# Neural-network predictions for known or invented materials

## Na<sub>2</sub>ZrCdHg<sub>2</sub>O<sub>6</sub> (I-4), (001) surface
ML-r2SCAN meta-GGA results
surface formation energy: 0.55 J/m^2

## Cd<sub>5</sub>Zn<sub>7</sub>Se<sub>8</sub>S<sub>4</sub> (P1), (02-1) surface
ML-r²SCAN+rVV10 results
ionization potential: 6.09 eV